Estimated by a model fitted to DFT

[surrogate r²SCAN+rVV10] R-3m AgScO2(01-12) on F-43m AlSb(110): work of separation = 0.64 J/m²